| Crystal | Symmetry | Case | Theory | Remark | Result |
|---|---|---|---|---|---|
| MgAuAl3 | No. 107 | (001) slab | ML-r2SCAN meta-GGA | - | specific surface energy 1.03 J m⁻² |
| KIO3 | No. 146 | - | ML-r2SCAN meta-GGA | - | estimated bandgap 3.43 eV |
| BaO2 | No. 64 | interstitial O diffusion, path: the easiest | ML-HSE06 on a learned potential's paths | - | barrier height for migration 0.98 eV |
| GeSe(100)/YLiO2(11-20) (P6_3/mmc) | - | - | ML-r2SCAN+rVV10 with HSE06 band edges | - | valence band lineup (GeSe measured from YLiO2) 2.61 eV |
| BaHo2PtO5 | No. 62 | - | ML-r2SCAN meta-GGA | - | K0 139 GPa |
| Li2O(111) with a Na(110) overlayer | - | - | ML-r2SCAN+rVV10 with HSE06 band edges | - | Schottky barrier height for electrons 3.81 eV |
| monolayer WSSe (S side down) on Rh(111) | - | - | ML-r2SCAN+rVV10 with HSE06 band edges | this method failed a lab check | Schottky barrier height for electrons 0.80 eV |
| a-Al0.5Co0.4W0.1 | - | - | ML-r2SCAN meta-GGA | a learned potential made the glass | formation energy -0.11 eV atom⁻¹ |
| Ca in Ta at 700 K | - | - | ML-r2SCAN meta-GGA | - | free energy of grain boundary segregation -1.17 eV |
| Sr5GeSi2 | No. 140 | - | ML-r2SCAN meta-GGA | - | estimated bandgap 0.00 eV |
| ScCu2Ga contact on AlGaAs2(001) | - | - | ML-r2SCAN meta-GGA | - | interface energy 0.11 J m⁻² |
| non-crystalline Mg0.35Al0.3Ta0.22Si0.13O1.61 | - | - | ML-r2SCAN meta-GGA | a learned potential made the glass | formation energy -3.00 eV atom⁻¹ |
| LaScO3/KTaO3 interface, coherently strained to (001)-oriented YGa0.25Lu0.75O3 | - | - | an ML model of a dielectric-dependent hybrid+SOC | this method failed a lab check | conduction band lineup (KTaO3 measured from LaScO3) -2.55 eV |
| C22H19CuN3O5S | No. 1 | - | ML-HSE06 hybrid DFT | - | estimated bandgap 3.30 eV |
| YNbO4 | No. 15 | point defect Ta_Nb | ML-DD-RSH-CAM | further charges may be stable | E(1+/0) - E_VBM 1.44 eV |
| non-crystalline Ga8Ge13S79 | - | - | an ML model of a learned potential | - | density ρ 2.38 g/cm^3 |
| non-crystalline Sc0.65La0.26Si0.09O1.545 | - | - | ML-r2SCAN meta-GGA | a learned potential made the glass | formation energy -3.47 eV atom⁻¹ |
| AgGa5Se8 | F-43m | - | ML-HSE06 hybrid DFT | - | estimated bandgap 0.21 eV |
| GaCo3Cu8Sn | Pm | Cu and Sn on each other's sites, charge: 0 | ML-r2SCAN meta-GGA | - | formation energy of a pair of neighbouring anti-site defects -0.02 eV |
| Al(001) on B-ended TiB2(0001) (aluminium diboride structure) | - | - | ML-r2SCAN+rVV10 | this method failed a lab check | W_sep 3.62 J m⁻² |
| K2Li2InSe4 | No. 12 | - | ML-r2SCAN meta-GGA | - | average electron effective mass 0.83 m_e |
| NaAuSb | No. 216 | (100) slab | ML-RPBE | - | ΔE_H (RPBE) 0.14 eV |
| K2Al2O3Cl2 | C2/m | - | ML-r2SCAN meta-GGA | - | hole mass 4.5 m_e |
| MgCdSi2P4 | I-4 | Pd on Si's site, in the growth that favours it most | ML-r2SCAN with HSE06 band edges | further charges may be stable | defect formation energy at mid-gap 2.55 eV |